These calculated values have been blurred a little, so none is exact.

According to approximate r²SCAN+rVV10 with HSE06 band edges, the valence band discontinuity ΔE_v (positive if higher in KLuS2) for a KLuS2 (10-14)/TeO3 (01-12) heterostructure equals about 1.89 eV.
Our approximate r²SCAN+rVV10 with HSE06 band edges estimate of the valence band discontinuity ΔE_v (positive if higher in Ba3Nb2O8) for a Ba3Nb2O8 (0001)/InF3 (01-12) heterostructure is 5.4 eV.
[approximate r²SCAN+rVV10 with HSE06 band edges] The valence band discontinuity ΔE_v (positive if higher in Bi2In4S9) for a Bi2In4S9 (100)/Na2S5 (011) heterostructure is -1.37 eV.
The approximate r²SCAN+rVV10 with HSE06 band edges result for the valence band discontinuity ΔE_v (positive if higher in CsAgO) of a CsAgO (110)/KH (110) heterostructure is about 0.10 eV.
In the case of a SrBi2O4 (100)/ZrSiO4 (100) heterostructure, the valence band discontinuity ΔE_v (positive if higher in SrBi2O4) from approximate r²SCAN+rVV10 with HSE06 band edges is about 0.90 eV.
The short answer is that the approximate r²SCAN+rVV10 with HSE06 band edges valence band discontinuity ΔE_v (positive if higher in SiC) for F-43m SiC(100) on Fm-3m NiO(100) is about 1.61 eV.
When a NiO (100)/cubic C (100) heterostructure is treated with approximate r²SCAN+rVV10 with HSE06 band edges, the valence band discontinuity ΔE_v (positive if higher in NiO) is about -0.5 eV.
